Properties predicted by machine learning for real and hypothetical materials (not calculations)

ML-r²SCAN run on Au₂Al₅Zr₁₂Ca₃ in P31m finished: K/G = 1.97
ML-r²SCAN run on Sr3Y4O9 in R32 finished: K/G = 2.21
ML-r²SCAN run on Rh₄IrGa₃CrTi₃ in R3m finished: K/G = 2.16
ML-r²SCAN run on CrRuSi₂ in P2₁ finished: K/G = 1.75
ML-r2SCAN+rVV10 run on Tl3Ir3Ta2S8 in C2 finished: K/G = 2.24
ML-r2SCAN+rVV10 run on Sc2SeS2 in C2/c finished: K/G = 1.61
ML-r²SCAN run on Po₄CrRh in R3̄m finished: K/G = 2.96
ML-r²SCAN run on GaY₈Se₃S₄ in P1̄ finished: K/G = 1.59
ML-r²SCAN run on PtFe₂Y₈ in C2/m finished: K/G = 2.42
ML-r²SCAN run on In₃ZnNi₂Mg₃ in P6̄2m finished: K/G = 2.09
ML-r²SCAN run on ScPO₃ in C2/c finished: K/G = 2.00
ML-r2SCAN+rVV10 run on MoGe₃P₅ in P3̄ finished: K/G = 1.37
ML-r²SCAN run on Sc4SnPt5 in P42/nmc finished: K/G = 4.28
ML-r²SCAN run on WCdAl₂Nb₂Ta₇ in P1 finished: K/G = 2.85
ML-r²SCAN run on Al₂IrEu in Cmcm finished: K/G = 1.84
ML-r²SCAN run on Sn₃Au₇Sr₃ in P6₃/m finished: K/G = 3.40